One useful number: YbLi₂Sb₂ has an ML-estimated thermal conductivity κ of 1.50 W/mK.
At room temperature, Ag2Y has an ML-estimated formation enthalpy of -0.26 eV per atom.
For the model, KB3H12O2 gets an ML-estimated average volume per atom of 9.56 Å³.
Typical ML-estimated elastic constant C11 of Na₀.₃Rb₀.₇O₁.₈₇: 34.6 GPa
Re: ML-estimated c-axis length of scandium arsenate (ScAsO₄) (I-4, #82)
It's 4.46 angstroms.
CaYAgS₃ sample notes — ML-estimated forbidden gap should be 3.37 eV.
Q: What is the ML-estimated second-order elastic constant C44 of NiPd₃?
A: 123 GPa.
In contrast, Ag4Pb has an ML-estimated heat of formation of -0.01 eV/atom.
Hi all, just a reminder that the ML-estimated band gap E_g of Te₀.₂₉Se₀.₇₁ is 1.28 eV.
The ML-estimated volume per atom of V0.24Mo0.76O2, for what it's worth, is 10.27 Å³.
CuCr₀.₆₆Si₁.₃₄S₄ is characterized by an ML-estimated thermal conductivity λ of 0.69 W m⁻¹ K⁻¹.
The ML-estimated second-order elastic constant C12 of B₀.₉Sn₀.₁ (Fd-3m, #227) is 52 GPa at ambient temperature.